Q: What does ML-r2SCAN meta-GGA give for RhSc [Pm-3m] (remark: without LO-TO splitting)?
A: The top zone-centre optical mode is 208 cm-1.

Task: estimate the ML-r2SCAN meta-GGA result for GaHfMgN3 [R3m] (remark: without LO-TO splitting).
Answer: top zone-centre optical mode 714 cm-1

Task: estimate the ML-r²SCAN+rVV10 result for YIn3(CN)6·3H2O [P63/mcm] (remark: without LO-TO splitting).
Answer: top zone-centre optical mode 3654 cm-1

Q: What does ML-r2SCAN meta-GGA give for Al4Ba3Be4Ir4O21 [Pc] (remark: without LO-TO splitting)?
A: The top zone-centre optical mode is 924 cm-1.

Task: estimate the ML-r²SCANh result for Mg6S12SiSn2 [Imm2] (remark: without LO-TO splitting).
Answer: top zone-centre optical mode 515 cm-1

Q: What does ML-r2SCAN meta-GGA give for Ca2LaO6Sb [Pc] (remark: without LO-TO splitting)?
A: The top zone-centre optical mode is 684 cm-1.

Q: What does ML-r2SCAN meta-GGA give for NiPSn5 [P4/mmm] (remark: without LO-TO splitting)?
A: The top zone-centre optical mode is 235 cm-1.

Task: estimate the ML-r²SCAN+rVV10 result for O4Sb2Sr [C2/m] (remark: without LO-TO splitting).
Answer: top zone-centre optical mode 729 cm-1